Machine-learning estimates for real and hypothetical materials.

When tetragonal LaY<sub>8</sub>Si<sub>8</sub>SnGe<sub>2</sub> [P4/mmm] is calculated with ML-r2SCAN, the incompressibility is 80 GPa.

When Pr2Ru2Au [Cmmm] is calculated with ML-r2SCAN, the incompressibility is 100 GPa.

When CoIr5 [C2/m] is calculated with ML-r2SCAN, the incompressibility is 335 GPa.

When cubic LiVCo<sub>2</sub> [Fm-3m] is calculated with ML-PBEsol, the incompressibility is 187 GPa.

When triclinic CsNb(PO<sub>4</sub>)F [P-1] is calculated with ML-r2SCAN+U, the incompressibility is 39.2 GPa.

When tetragonal V<sub>5</sub>CrRu<sub>2</sub> [I4/mmm] is calculated with ML-r2SCAN, the incompressibility is 216 GPa.

When hexagonal Y<sub>2</sub>Rh<sub>4</sub>Ga<sub>3</sub>Ge [P-6c2] is calculated with ML-r2SCAN, the incompressibility is 142 GPa.

When monoclinic Na<sub>3</sub>Al<sub>2</sub>(PO<sub>4</sub>)<sub>3</sub> [C2/c] is calculated with ML-r2SCAN, the incompressibility is 105 GPa.

When monoclinic MnTi<sub>4</sub>SiO<sub>12</sub> [Cc] is calculated with ML-r2SCAN+U, the incompressibility is 196 GPa.

When orthorhombic Sc<sub>9</sub>Cr<sub>2</sub>Ir<sub>2</sub>S<sub>16</sub>O<sub>4</sub> [Cmmm] is calculated with ML-r2SCAN, the incompressibility is 105 GPa.

When triclinic Hf<sub>12</sub>ScAl<sub>4</sub>NiN<sub>16</sub> [P-1] is calculated with ML-PBEsol, the incompressibility is 247 GPa.

When triclinic C<sub>11</sub>H<sub>17</sub>NO<sub>3</sub>S [P-1] is calculated with ML-r2SCAN+rVV10, the incompressibility is 12.2 GPa.